Crystal & Functional & Remark & ΔE_form [eV per atom] \\
\hline
amorphous (CaO)₀.₄₀₃(SiO₂)₀.₃₄(La₂O₃)₀.₁₃₈(B₂O₃)₀.₁₁₉ & ML-r²SCAN+rVV10 & a learned potential made the glass & -3.25 \\
amorphous (Ta₂O₅)₀.₂₈₂(MgO)₀.₅₆₄(HfO₂)₀.₁₅₄ & ML-r²SCAN+rVV10 & a learned potential made the glass & -3.13 \\